Compound	Symmetry	System	Functional	Remark	Result
orthorhombic GePSe	Pnna	phosphorus vacancy, in the growth limit that most favours this defect	ML-r2SCAN+rVV10 with HSE06 band edges	further charges may be stable	formation energy with Fermi level in mid gap 1.86 eV
amorphous Ga45In33Zn22 oxide	-	-	ML-r2SCAN+rVV10	a learned potential made the glass	formation energy -1.84 eV/atom
ScSe on AlGaN2(000-1)	-	-	ML-r2SCAN	-	interface energy -0.27 J/m²
KTaO3/Ba0.5Sr0.5TiO3 on K0.5Na0.5Ta0.75Nb0.25O3(001)	-	-	an ML model of a dielectric-dependent hybrid with spin–orbit coupling	this method failed a lab check	hole barrier from the first layer into the second -0.48 eV
β-(AlₓGa₁₋ₓ)₂O₃ (x = 0.75)/β-(AlₓIn₁₋ₓ)₂O₃ (x = 0.75) interface on a (010) β-Ga₂O₃ substrate	-	-	an ML model of a dielectric-dependent hybrid with spin–orbit coupling	this method failed a lab check	electron barrier from the first layer into the second -0.66 eV
orthorhombic Mg₃Ga₄HgPd₁₁	Pca2₁	-	ML-PBEsol	-	estimated band gap 0.00 eV
Cu2ZnAl	P4/mmm	(100) surface	ML-r2SCAN	-	surface energy 1.50 J/m²
orthorhombic Ag₄Cd₂HgO₄	Pbam	-	ML-r2SCAN+U	-	estimated band gap 0.35 eV